Estimates for ideal, clean interfaces

tetragonal ZnAl$_{2}$Te$_{4}$ (100) on top of cubic PtP$_{2}$ (100) by surrogate r2SCAN+rVV10 → work of separation 0.69 J m⁻²
cubic SmRh (100) on top of tetragonal TaAs (101) by surrogate r2SCAN+rVV10 → work of separation 3.82 J m⁻²
P4/mmm MnPt(001) on Cmcm NbB(010) by surrogate r2SCAN+rVV10 → work of separation 4.28 J m⁻²
cubic LaSn$_{3}$ (100) on top of hexagonal TiSe (10$\bar{1}$0) by surrogate r2SCAN+rVV10 → work of separation 1.07 J m⁻²
orthorhombic Nb$_{2}$B$_{3}$ (010) on top of cubic PtIn$_{2}$ (110) by surrogate r2SCAN+rVV10 → work of separation 3.06 J m⁻²
trigonal CaZn$_{2}$As$_{2}$ (0001) on top of rhombohedral ScCl$_{3}$ (0001) by surrogate r2SCAN+rVV10 → work of separation 0.22 J m⁻²
orthorhombic ScGe (001) on top of orthorhombic Pt$_{2}$Ge$_{3}$ (100) by surrogate r2SCAN+rVV10 → work of separation 2.49 J m⁻²
hexagonal ScB$_{2}$ (11$\bar{2}$0) on top of cubic LuRh$_{2}$ (110) by surrogate r2SCAN+rVV10 → work of separation 4.46 J m⁻²